compound; symmetry; case; method; remark; result
CsBi6NiGe4Te18; #164; -; ML-r2SCAN+rVV10; -; formation enthalpy -0.20 eV per atom
LiBaAs; P-6m2; K on Ba's site; ML-r2SCAN+rVV10 with HSE06 band edges; further charges may be stable; acceptor level (0/−) above Ev 0.00 eV
Co54Fe23B23 metallic glass; -; -; ML-DFT-r2SCAN; "a learned potential made the glass; the modulus is about 15% above a fully relaxed glass's"; Young's modulus (Y) 186 GPa
a-Ge46Se34Sb20; -; -; an ML model of a learned potential; -; mass density (ρ) 5.02 g/cm^3
Na2Cu(NO3)4; #14; -; ML-DFT-r2SCAN; without LO-TO splitting; maximum zone-center phonon frequency (no LO-TO splitting) 1538 cm⁻¹
a-H44Cu32Ni24 (density 2.618 g/cm³); -; -; ML-DFT-r2SCAN; a learned potential made the glass; static relative permittivity εr 15.7
Zn2AuF5; #15; -; ML-DFT-r2SCAN; -; estimated VBM–CBM gap 1.45 eV
TaTe2 on top of 6H-SiC(000-1); -; -; ML-DFT-r2SCAN; -; γ_int 1.73 J m⁻²
amorphous Sb19Ga4S61Te16; -; -; ML-r2SCAN+D3; a learned potential made the glass; energy of formation -0.10 eV per atom
amorphous La43Ti31Si13Ta13 oxide; -; -; ML-DFT-r2SCAN; a learned potential made the glass; energy of formation -3.31 eV per atom
amorphous Co80La11Al9 oxide; -; -; ML-DFT-r2SCAN; a learned potential made the glass; static relative permittivity εr 14.9
Ti2TeO6; Pbcn; -; ML-DFT-HSE06; -; ε(0) 52.7
TaN(100) contact to monolayer ZrS2; -; -; ML-r2SCAN+rVV10; -; Wad (unrelaxed) 2.10 J m⁻²
TiC(100) contact to monolayer WSe2; -; -; ML-r2SCAN+rVV10 with HSE06 band edges; this method failed a lab check; n-type barrier height 0.99 eV
Pd(111) contact to monolayer ZrNCl; -; -; ML-r2SCAN+rVV10; -; Wad (unrelaxed) 0.49 J m⁻²
KNaGeF6; Pnma; -; ML-r2SCAN+rVV10; -; formation enthalpy -3.01 eV per atom
Nb0.7Ti0.3O2.35 on top of InAlAs2; -; -; ML-r2SCAN with hybrid band edges; "a learned potential made the glass; this method failed a lab check"; electron barrier height 0.37 eV
Na3BP2; #14; S on the P site; ML-DFT-HSE06; further charges may be stable; donor level (+/0) above Ev 1.71 eV
Al0.0625Ga0.9375As0.625P0.375–GaAs heterointerface on AlAs0.5625P0.4375(001); -; -; ML-HSE06 + SOC; this method failed a lab check; CBO (second layer relative to the first layer) -0.21 eV
Sr0.5Ba0.5TiO3–CaTiO3 heterointerface on KSbO3(001); -; -; an ML model of a dielectric-dependent hybrid + SOC; this method failed a lab check; VBO (first layer relative to the second layer) 0.20 eV
NaPd10Pb7Au7; #12; (311) facet; an ML model of the study of adsorption in HSE06 (starting from r2SCAN's structures); -; HSE06 adsorption energy of CO -1.26 eV
LaYCo; #8; -; ML-DFT-r2SCAN; -; shear modulus μ 15.6 GPa
Fm-3m Pt(110) on a R-3 BaSnF6(11-20) substrate; -; -; ML-r2SCAN+rVV10 with HSE06 band edges; this method failed a lab check; n-type barrier height 1.71 eV
amorphous SiO2/HfO2 with an oxide layer of 50% B and 50% Sc, at 10.9×10¹⁴ cations/cm²; -; -; ML-DFT-r2SCAN; "a learned potential made the glass; this method failed a lab check; the HfO2 is largely crystalline"; change in threshold voltage -0.173 V